compound & symmetry & case & theory & remark & result \\
\hline
GaN(0001) with a Ru$_{2}$B$_{3}$ overlayer & - & - & ML-r2SCAN & - & interface energy E$_{int}$ 1.63 J/m² \\
amorphous Hf80Zr20 & - & - & ML-r2SCAN & a learned potential made the glass; the modulus is about 15% above a fully relaxed glass's & modulus of elasticity in tension 81 GPa \\
ZnC8Sr4F4·4H2O & P-1 & - & ML-r²SCAN and r²SCAN+rVV10 & - & high-frequency dielectric constant ε$_{∞}$ 2.86 \\
Os in W at 550 K & - & - & ML-r2SCAN & - & ΔG$_{seg}$ at grain boundaries -1.24 eV \\
a-Ge$_{17}$Sb$_{35}$Te$_{48}$ & - & - & ML-r²SCAN with HSE06's shift & a learned potential made the glass; this method failed a lab check & estimated optical band gap (Tauc) 0.47 eV \\
SrPdGe6 & P4/mmm & - & ML-r2SCAN & - & estimated bandgap energy 0.00 eV \\
a-Zn$_{0.6}$Ga$_{0.28}$In$_{0.12}$O$_{1.2}$ & - & - & ML-r²SCAN+rVV10 & a learned potential made the glass & density (d) 5.62 g cm⁻³ \\
two-layer IrNiS$_{4}$ & - & - & ML-r²SCAN+rVV10 & this method failed a lab check & separation work 0.647 J/m² \\
YFe3IrSe11 & I-4 & at 300 K & ML-r2SCAN & - & isotope-pure lattice thermal conductivity (LTC) 0.66 W/mK \\
a-Al$_{2}$O$_{3}$-La$_{2}$O$_{3}$-ZnO (27.7 mol% La$_{2}$O$_{3}$ and 21.4 mol% ZnO, balance Al$_{2}$O$_{3}$) & - & - & ML-r2SCAN & a learned potential made the glass & formation energy per atom -3.19 eV atom⁻¹ \\
Al(111) on top of rhombohedral trifluoride-type AlF$_{3}$(11−20) & - & - & ML-r²SCAN+rVV10 with HSE06 band edges & - & φ$_{Bn}$ 1.41 eV \\
Cu$_{3}$Cr$_{5}$Sc$_{3}$Ca$_{2}$Te$_{2}$ & R3 & - & ML-r2SCAN & without LO-TO splitting & highest-frequency Γ mode without LO–TO splitting 272 cm⁻¹ \\
K(110) on top of andalusite-type Al$_{2}$SiO$_{5}$(101) & - & - & ML-r²SCAN+rVV10 & this method failed a lab check & work of interfacial separation per unit area 0.59 J/m² \\
Ba2FeN & I4/mcm & - & ML-r2SCAN & - & shear modulus of elasticity 15.8 GPa \\
(112) Al$_{4}$ScY$_{3}$ surface & P4/mmm & - & ML-r2SCAN & - & surface energy γ 1.26 J/m² \\
ruthenium containing dissolved vanadium at 600 kelvin & - & - & ML-r2SCAN & - & ΔG$_{seg}$ at grain boundaries -0.18 eV \\
Cd$_{3}$Mg$_{2}$TeS$_{4}$ & I-4m2 & Er replacing Cd & an ML model of the study of a defect (r²SCAN+rVV10, against HSE06's band edges, with one trapped carrier's self-interaction removed) & further charges may be stable & E$_{f}$(defect) at E$_{F}$ = (E$_{V}$ + E$_{C}$)/2 for the most favorable chemical potentials 1.05 eV \\
RaBa$_{2}$Te$_{2}$As$_{4}$Se$_{8}$ & P1 & - & ML-r²SCAN+rVV10 & - & r2SCAN-BTE orientationally averaged lattice thermal conductivity at 300 K in the isotopically pure limit 0.37 W/mK \\
amorphous Y58S38Mg4 oxynitride with 26% N & - & - & ML-r2SCAN & a learned potential made the glass & estimated band gap E$_{g}$ including band-tail states 3.27 eV \\
amorphous Sr7Se93 & - & - & ML-r²SCAN+rVV10 & a learned potential made the glass & modulus of elasticity in tension 13.3 GPa \\
(20-1) Hf$_{2}$As$_{2}$H surface & C2/m & - & ML-r2SCAN & - & workfunction 4.07 eV \\
Gd$_{4}$FeCuS$_{8}$ & F-43m & - & ML-r2SCAN & - & average electron effective mass 4.0 m_e \\
BiLiS$_{2}$ & P2$_{1}$/c & - & ML-r²SCAN, averaged at 300 K, over all directions & - & average hole effective mass 0.62 m_e \\
GaBAs2 & P-4m2 & B migration by the interstitial mechanism, charge: 3, path: the easiest & ML-r²SCAN on a learned potential's paths & - & migration energy barrier 0.84 eV \\